compound, symmetry, system, method, remark, result
Pnma Ni3B(010) on P42/nmc HfO2(001), -, -, ML-r²SCAN+rVV10 with HSE06 band edges, this method failed a lab check, n-SBH 1.9 eV
Pm-3n V3Sn(100) on Cmc21 Mg2PN3(100), -, -, ML-r²SCAN+rVV10 with HSE06 band edges, this method failed a lab check, n-SBH 2.6 eV
Sb (0001)/LiYF4 (101) interface, -, -, ML-r²SCAN+rVV10, this method failed a lab check, ideal work of separation (W_sep) 0.2 J/m^2
Ba3CaO12W2Zn2, "P1, no. 1", -, ML-r²SCAN+U and HSE06, -, static dielectric constant 31
a-Zn0.53Si0.47O1.47, -, -, ML-r²SCAN with HSE06's shift, a learned potential made the glass; this method failed a lab check, estimated Tauc band gap 4.0 eV
Ge2PbRh2Sm2, "C2/m, no. 12", -, ML-r2SCAN meta-GGA, -, plasma energy ħω_p 3.3 eV
Sb (0001)/BeO (10−10) interface, -, -, ML-r²SCAN+rVV10 with HSE06 band edges, -, n-SBH 5.5 eV
Ni3Sn4 on BeTe(110), -, -, ML-r2SCAN meta-GGA, -, interfacial energy 0.9 J/m^2
H7Rh8, "Fm-3m, no. 225", -, ML-DFT (PBEsol), -, bulk modulus K 262 GPa
Ti, "P6_3/mmc, no. 194", dilute Mn impurity, ML-r2SCAN meta-GGA, -, impurity solution energy relative to its pure element 0.1 eV
C18H26, "P-1, no. 2", -, ML-r²SCAN+rVV10, -, average electron effective mass 4 m_0
HfRhZn, "P4/nmm, no. 129", -, ML-r²SCAN+rVV10, -, ΔE_f -0.7 eV per atom